Within ML-r²SCAN, Ba1 Sr5 Te6 (#12) is found to have a lateral contraction ratio ν of 0.243.
Within ML-r²SCAN, ZrNbN2 (Pnma) is found to have a maximum Drude plasma frequency of 4.42 eV.
As1 K1 Te2 (#166) was studied in ML-r2SCAN+rVV10 shifted to the HSE06 gap, where its no(589 nm) equals 5.55.
N14 Si8 Sr3 (#14) was studied in ML-r²SCAN, where its effective longitudinal optical phonon frequency equals 54.0 meV.